Estimates for ideal, clean interfaces

Fm-3m CaSe(100)/P4/nmm TmOI(001) junction by ML-predicted r²SCAN+rVV10 -> work per unit area to separate the interface into two free surfaces 0.2 J/m2
P4/nmm LaCuOS(001)/I4/mmm BaO2(001) junction by ML-predicted r²SCAN+rVV10 -> work per unit area to separate the interface into two free surfaces 1.1 J/m2